The ML-estimated band gap of AgYSnS$_4$ (silver yttrium tin sulfide) is of order 1.8 eV.
The ML-estimated band gap of Ni$_{0.81}$Fe$_{0.19}$O (nickel iron oxide) is of order 3.2 eV.
The ML-estimated band gap of Zr$_{0.95}$Te$_{0.05}$Br$_3$ is of order 1.6 eV.
The ML-estimated band gap of CoSnSb (cobalt tin antimonide) (space group F$\bar{4}$3m, No. 216) is of order 0.65 eV.
The ML-estimated band gap of PtHClO$_4$ is of order 2.9 eV.
The ML-estimated band gap of Mn3As1.9P0.1O8 is of order 3.1 eV.
The ML-estimated band gap of Ba2DyTaO6 is of order 4.4 eV.
The ML-estimated band gap of GaO (gallium oxide) is of order 1.5 eV.
The ML-estimated band gap of TeBr$_4$ is of order 2.5 eV.
The ML-estimated band gap of Rb$_2$OsC$_2$ (rubidium osmium carbide) is of order 2.5 eV.
The ML-estimated band gap of InIO is of order 1.9 eV.
The ML-estimated band gap of SrSbO$_2$Br is of order 3.5 eV.
The ML-estimated band gap of Pb2.3Sn0.7O4 is of order 2.6 eV.